CaSrSbF (space group P4/nmm, tetragonal), V_Sb, at the chemical potential limit most favorable to the defect by ML-r2SCAN with HSE06 band edges (remark: further charges may be stable) => defect formation energy at mid-gap 0.46 eV
CdSe (space group F-43m, cubic), Cl_Se, at the chemical potential limit most favorable to the defect by ML-r2SCAN+rVV10 with HSE06 band edges (remark: further charges may be stable) => defect formation energy at mid-gap -0.17 eV
CuSc2LiRb4P4 (space group Pmm2, orthorhombic), Co_i by an ML model of the study of a defect (r2SCAN+rVV10, against HSE06's band edges) (remark: further charges may be stable) => defect formation energy at mid-gap under the most favorable growth conditions 1.96 eV
Mg15SrSe8S8 (space group Fmm2, orthorhombic), V_Se, at the chemical potential limit most favorable to the defect by ML-r2SCAN+rVV10 with HSE06 band edges (remark: further charges may be stable) => defect formation energy at mid-gap 1.12 eV